Estimated by a model fitted to DFT

gallium nitride, C_Ga-Fᵢ complex | estimated HSE | E_b for C_Ga• + Fᵢ× ⇌ (C_Ga-Fᵢ)• (isolated defects minus complex): 1.74 eV
monoclinic zirconium dioxide (space group P2₁/c, #14), Ba_Zr-Ta_Zr complex | estimated HSE | E_b for Ba_Zr• + Ta_Zr• ⇌ (Ba_Zr-Ta_Zr)•• (isolated defects minus complex): 0.07 eV